Estimates, from a fitted model

Columns: ML-estimated Debye temperature θ_D [K]; ML-estimated elastic modulus [gigapascals]; ML-estimated melting point T_m [K]
Gd2Ir3Ga9, 277 150 1500
Rb2BaCu2Se4, 181 36.2 1060
YFe2Sb3, 281 113 1428
tetragonal Ir0.77Ti0.23O2 [P42/mnm], 470 261 1808
Rb3Gd2GeBr5, 157 27.9 1087
BaEu2As2, 208 63 1802
MgErS, 309 104 1842
GePtTa, 253 156 1730